Approximate values from a learned model for possibly hypothetical materials (not first-principles results).

ML-r2SCAN run on tetragonal SrTiO3 (strontium titanium trioxide) (P4mm, No. 99), Sr_Ti + Ti_Sr antisite pair, charge: 0 finished: swap energy ΔE_swap for two nearby atoms = 5.79 eV
ML-r2SCAN run on melt-quenched amorphous yttrium titanium niobium oxide (Ti/(Y+Ti+Nb) = 0.32, Nb/(Y+Ti+Nb) = 0.28) (remark: a learned potential made the glass) finished: static relative permittivity = 23.6
ML-r2SCAN run on orthorhombic Sn5MgDy2Ca (Pmmn, No. 59) finished: unscreened plasma frequency = 3.70 eV
ML-r2SCAN run on MgRh/GaP(100) interface finished: specific interface energy γi = 0.08 J/m^2